Rough figures, taken from calculations and perturbed at random

approximate HSE06 run on HfO4Zr (No. 7), complex formed by a Si-for-Hf substitution and an Al-for-Hf substitution, ordered alloy finished: acceptor level (-/0) above Ev = 1.14 eV
approximate HSE06 run on monoclinic O2Zr, complex formed by interstitial H and interstitial H finished: transition level (2-/0) above Ev = 4.69 eV